Surrogate-model predictions

The copper-nitrogen pair (Cuᵢ–Nᵢ) in monoclinic HfO₂ was studied in ML-estimated hybrid DFT (HSE06), where its binding energy (positive if they attract) (Cu_i(+1) + N_i(-1) → Cu_i–N_i(0)) equals 0.86 eV.

Within ML-DFT (r2SCAN), vanadium interstitial migration in 3C-SiC (F4̄3m, No. 216) (charge state 0) is found to have a migration barrier of 2.58 eV.